Surrogate-model predictions for materials that may not exist (not calculations).

According to ML-r2SCAN+rVV10, the (201) surface plane of Sn3ErTe4 (Cmmm) has a specific surface energy of 0.4 J/m2.
According to ML-r²SCAN, the (001) surface plane of Nb5V5Si6 (Pm) has a specific surface energy of 2.4 J/m2.
According to ML-r2SCAN+rVV10, the (012) surface plane of PtAuSe4 (P2/m) has a specific surface energy of 0.5 J/m2.
According to ML-r2SCAN+rVV10, the (013) surface of Rb6Cu2Se (Immm) has a specific surface energy of 0.2 J/m2.